ML-HSE06 predicts that CrSr2O4Cl (Pbcm, no. 57) has an electronic permittivity of 3.19. ML-HSE06 predicts that Bi2AsSe3O11 (P2_12_12_1, no. 19) has an electronic permittivity of 3.85. ML-r2SCAN predicts that W2BiLaO9 (C2, no. 5) has an electronic permittivity of 4.50. ML-r2SCAN predicts that In11YN12 (Cm, no. 8) has an electronic permittivity by r2SCAN of 8.2. ML-r2SCAN predicts that AgAlLiPO5 (P2_1, no. 4) has an electronic permittivity of 2.75. ML-HSE06 gives Rb2B4Sb2S3O9 (C2, no. 5) an electronic permittivity of 3.12. ML-r²SCANh predicts that W3RaO10 (P2_1/c, no. 14) has an electronic permittivity of 4.14. ML-HSE06 predicts that Re2CuBa4O12 (P4/mcc, no. 124) has an electronic permittivity of 4.39. ML-r2SCAN predicts that Cd2Mg2Ba4SbAs3F4 (Cmm2, no. 35) has an electronic permittivity by r2SCAN of 6.60. ML-HSE06 gives Cs3Cd3I2Br4Cl3 (P4/mmm) an electronic permittivity of 3.61. ML-r2SCAN gives K3SmAs2O8 (P2_1, no. 4) an electronic permittivity of 2.82. ML-r2SCAN predicts that Bi2Zn5TiSb4O20 (C2, no. 5) has an electronic permittivity of 4.71. ML-r2SCAN gives W6TaKS14 (Pc, no. 7) an electronic permittivity of 8.3. ML-r²SCAN and r²SCAN+rVV10 predicts that Cd3MgSr4As6 (P4/n, no. 85) has an electronic permittivity of 10.2. ML-r²SCAN and r²SCAN+rVV10 gives RbK3Zn2Pb2 (Pm) an electronic permittivity of 10.5. ML-r²SCAN+U predicts that FeGa2LaSr2O9 (P1, no. 1) has an electronic permittivity of 7.11.